Neural-network predictions (not calculations):

According to ML-r2SCAN, trigonal NaSmCu2P2 (No. 164) has a resistivity at 300 K of 45.2 μΩ cm.

At the ML-PBEsol + spin-orbit coupling level, hexagonal Hf5MnSn3 (No. 193) shows a resistivity at 300 K of 102 μΩ cm.

According to ML-r2SCAN, cubic ScMn (No. 221) has a resistivity at 300 K of 33.2 μΩ cm.

At the ML-PBEsol level, trigonal Sr2Zn6Sn6Hg (No. 162) shows a resistivity at 300 K of 44.4 μΩ cm.

According to ML-r2SCAN, tetragonal Ni3PtMg4 (No. 123) has a resistivity at 300 K of 5.0 μΩ cm.

At the ML-r2SCAN level, orthorhombic CePtGe (No. 62) shows a resistivity at 300 K of 107 μΩ cm.

According to ML-r2SCAN, tetragonal Cu5Ag15Te4Se24 (No. 83) has a resistivity at 300 K of 124 μΩ cm.

At the ML-r2SCAN level, orthorhombic AcLa2Ni3C6 (No. 44) shows a resistivity at 300 K of 83 μΩ cm.

At the ML-PBEsol + spin-orbit coupling level, monoclinic Bi13Sb2 (No. 12) shows a resistivity at 300 K of 83 μΩ cm.

At the ML-r2SCAN level, orthorhombic Sr4InN (No. 63) shows a resistivity at 300 K of 80 μΩ cm.

At the ML-PBEsol level, cubic Ta3Ti4C7 (No. 215) shows a resistivity at 300 K of 17.7 μΩ cm.

According to ML-PBEsol + spin-orbit coupling, tetragonal Pd14GaSi (No. 123) has a resistivity at 300 K of 21.5 μΩ cm.